Estimates, from a fitted model

ML-estimated Young's modulus [GPa]:
Ta7Al 215
LiC₃H₁₈P₅ 13.8
MnAlRu₂ (space group No. 225) 290
Ca2Nb3Ti2N3 205
Mn2B2Rh 276
Fe2.2Ge1.8N0.86 184
EuFe₂As₀.₈P₁.₂ 121
Fe₀.₀₂Co₀.₉₈B (space group No. 62) 379
Rb2GaP4H3O14 49.6
OIr (space group No. 221) 220
Al₃V₂S₅ 114
TiCrSb 142
LaBrO₄ 75
Hf₀.₅₅Cr₀.₄₅B₂ 517
CCaRh₃ 176
La₀.₃Mo₀.₇B 319
Mo₀.₉₈W₀.₀₂ 331
HfZrTiCrWC5 428
Nb₀.₀₂Hf₀.₉₈N₀.₉₉₄ 406
Hf₁.₇₉Ni₂As₁.₂₁ 200
Nb₀.₄₆Sb₀.₅₄B₂ 282
Na₃.₇₆Rb₀.₂₄SiO₄ 75
V₃C 273
TaFe₀.₅₅V₁.₄₅ 196
Fe13Pd126 162
Hf₃Sc₄O₁₂ 259
Ni₃.₀₄Al₀.₂₅₅₂Cu₀.₆₂₄₈Ta₀.₀₈ 212
Ta₁₂Co₁₂Ni₃Mo₁₂C₁₁ 302
Zr₂V 63
SiN3 162
Eu₀.₇₇Sr₀.₂₃S 85
NbC0.1928Au0.7712 189